{"formula": "ScCrF6", "sg": "R-3", "xc": "ML-r2SCAN+U and HSE06", "electronic permittivity": 2.3}
{"formula": "Os on SiGe(001)", "xc": "ML-r2SCAN with HSE06 band edges", "remark": "this method failed a lab check", "electron barrier [eV]": 0.7}
{"formula": "Ba3MnSb2O9", "sg": "C2/c, #15", "xc": "ML-r2SCAN+U", "estimated band gap [eV]": 2.1}
{"formula": "TlYBeF6", "sg": "P2_1/m, #11", "case": "at a temperature of 300 K", "xc": "ML-r2SCAN+U", "isotopically pure lattice thermal conductivity [W/(m K)]": 1.0}
{"formula": "Ta2Si2O9 on 4H-SiC", "xc": "ML-r2SCAN with hybrid band edges", "remark": "a learned potential made the glass; this method failed a lab check", "electron barrier [eV]": 1.0}
{"formula": "Sn2As2Te6(011)", "sg": "P2_1/c, #14", "case": "from the bulk band edges", "xc": "ML-r²SCAN", "ionization energy [eV]": 4.8}
{"formula": "Zr3CoAl3Ge2(20-21)", "sg": "P-62m, #189", "xc": "an ML model of the study of adsorption in HSE06+D4 (starting from r2SCAN's structures)", "adsorption energy of OH by HSE06+D4 [eV]": -2.1}
{"formula": "amorphous Sn35In24Zn21Ca20 oxide", "xc": "ML-r2SCAN+rVV10", "remark": "a learned potential made the glass", "Young's modulus [GPa]": 105}
{"formula": "TlTaO3(111)", "sg": "Pm-3m, #221", "case": "from the bulk band edges", "xc": "ML-r²SCAN", "ionization energy [eV]": 5.3}
{"formula": "Ir3Al/HfO2", "xc": "ML-r²SCAN", "remark": "a learned potential made the glass", "unrelaxed work of separation [J/m²]": 2.6}
{"formula": "Ca2Cu4Ni5Au8", "sg": "P6/mmm, #191", "xc": "ML-r²SCAN", "plasma frequency [eV]": 3.8}
{"formula": "La3Ni8Cu(02-21)", "sg": "R3m, #160", "xc": "ML-RPBE", "adsorption energy of H by RPBE [eV]": -0.7}
{"formula": "1L HfSe2 on a Mo(110) electrode", "xc": "ML-r2SCAN+rVV10 with HSE06 band edges", "remark": "this method failed a lab check", "electron barrier [eV]": 0.2}
{"formula": "PuH2CP2O6", "sg": "C2/m, #12", "xc": "ML-r²SCAN", "hole mass [m_e]": 7}
{"formula": "P6/mmm YbSi2(10-11) on P-3m1 Pr2O2S(0001), fit 4", "xc": "ML-r2SCAN+rVV10 with HSE06 band edges", "remark": "this method failed a lab check; 4f levels left out", "electron barrier [eV]": 1.0}
{"formula": "non-crystalline silicon yttrium aluminum oxide (Si0.71Y0.25Al0.04O1.855)", "xc": "ML-HSE", "remark": "a learned potential made the glass", "estimated gap with tail states [eV]": 5.9}
{"formula": "Mg4Al4Se5S5", "sg": "P-6m2, #187", "xc": "ML-r2SCAN+rVV10", "bulk modulus [GPa]": 43}
{"formula": "Rb2Pd3Se4", "sg": "Fddd, #70", "case": "Pd-on-Rb antisite", "xc": "ML-HSE", "remark": "further charges may be stable", "transition level above valence band (0/-1) [eV]": 0.7}
{"formula": "GaGeAs2", "sg": "Cm, #8", "xc": "ML-r²SCAN", "bulk modulus [GPa]": 44}
{"formula": "Nb3Mo on amorphous ZrO2", "xc": "ML-r²SCAN", "remark": "a learned potential made the glass", "unrelaxed work of separation [J/m²]": 3.3}
{"formula": "Nb4Ag7Mo8Se8S16", "sg": "R3m", "case": "(0001) surface", "xc": "ML-r²SCAN", "surface energy [J/m2]": 0.3}
{"formula": "YCr2O6", "sg": "P-31m", "xc": "ML-HSE", "estimated band gap [eV]": 0.1}
{"formula": "Ti3Mo", "sg": "Cmcm, #63", "xc": "ML-r²SCAN", "shear modulus [GPa]": 34}
{"formula": "V3Cr3In2", "sg": "Ia-3d", "xc": "ML-r2SCAN, quasi-harmonic to first order", "mean linear thermal expansion at 300 K by r2SCAN [10⁻⁶/K]": 13}
{"formula": "Sc5Mg2Co2", "sg": "Cmce, #64", "xc": "ML-r²SCAN", "plasma frequency [eV]": 2.2}
{"formula": "strontium digermanide(20-21)", "sg": "P6_3/mmc, #194", "xc": "ML-r²SCAN", "surface energy [J/m2]": 0.6}
{"formula": "Ge2SiO6(100)", "sg": "C2/m, #12", "case": "from the bulk band edges", "xc": "ML-r²SCAN", "ionization energy [eV]": 8.6}
{"formula": "Ta2O4(CO3)", "sg": "C2/c, #15", "xc": "ML-r2SCAN+rVV10", "hole mass [m_e]": 4}
{"formula": "In0.4375Ga0.5625As/Al0.4375Ga0.5625As0.8125Sb0.1875 on In0.5Al0.5As0.3125P0.6875(110)", "xc": "ML-HSE06 + spin-orbit coupling", "remark": "this method failed a lab check", "electron barrier from the first layer into the second [eV]": 0.6}
{"formula": "Ho2O2Se(0001)/SrCaGe(100) interface", "xc": "ML-r2SCAN+rVV10", "remark": "this method failed a lab check", "work of separation [J/m²]": 0.6}
{"formula": "RbGd(NH2)4", "sg": "C2/c", "xc": "ML-r²SCAN", "electronic permittivity": 2.9}
{"formula": "BaCr2(SeO3)4", "sg": "P-1, #2", "xc": "ML-r2SCAN+U", "shear modulus [GPa]": 33}